Calculated results with some random noise added

Compound & Space group & System & Functional & Remark & Result \\
\hline
monoclinic HfO2 & P21/c & nearest-neighbour pair of a single Cu interstitial and a single Y atom replacing Hf & approximate HSE06 & - & Fermi-level-dependent binding energy at mid-gap 0.45 eV \\
wurtzite GaN & P63mc & Fe occupying one Ga site and the Li-on-Ga substitution side by side & approximate HSE06 & - & transition level above valence band (-1/-2) 1.61 eV \\
3C-SiC & - & B on Si's site & approximate HSE06 & at or just beyond a band edge in HSE06 & transition level below conduction band (+1/0) 2.2 eV \\
β-Si3N4 & - & carbon replacing a nitrogen atom next to substitutional silicon on the nitrogen sublattice & approximate HSE06 & the host may rearrange around C_N–Si_N(+2) & energy lowering upon pairing, C_N(+1) + Si_N(+1) → C_N–Si_N(+2) 1.02 eV \\